Estimated by a model fitted to DFT

According to ML-HSE, the Ge–Y complex (Ge_Si–Y_Si) in beta-Si3N4 has a binding energy Eb for Ge_Si^0 + Y_Si^- → (Ge_Si–Y_Si)^- (energy cost of separating the pair) of -0.05 eV.
At the estimated HSE level, Li on Hf's site next to interstitial Be in monoclinic HfO2 in P21/c shows a binding energy Eb for neutral defects (energy cost of separating the pair) of 7.96 eV.